Estimated by a model fitted to DFT

We ran surrogate r2SCAN+rVV10 on the Sn (100)–MoO₃ (100) interface (remark: this method failed a lab check: a work of adhesion's change between two substrates) and found that its work of separation is 0.62 J/m².
We ran surrogate r2SCAN+rVV10 on Bi₂Te₃ (0001) on SrCuAs (0001) and found that its work of separation is 0.89 J/m².
When SrPd₅ (0001) on Cu (110) is calculated with surrogate r2SCAN+rVV10, the work of separation is 3.49 J/m².
We ran surrogate r2SCAN+rVV10 on P4/mmm PdHg(110) on Pmmn Cu3Ge(001) and found that its work of separation is 1.99 J/m².
We ran surrogate r2SCAN+rVV10 on BaSe (100) on AgAlTe₂ (110) and found that its work of separation is 0.45 J/m².
When AlInN₂ (100) [wurtzite (11-20)] on SrCN₂ (01-12) is calculated with surrogate r2SCAN+rVV10, the work of separation is 0.98 J/m².
We ran surrogate r2SCAN+rVV10 on Ag₃Sn (001) on LaCuO₂ (01-12) (remark: this method failed a lab check: work of separation) and found that its work of separation is 0.76 J/m².
When the Be (0001)–ZrSi₂ (001) interface is calculated with surrogate r2SCAN+rVV10 (remark: this method has passed no lab check, and failed one on pairs that react), the work of separation is 2.29 J/m².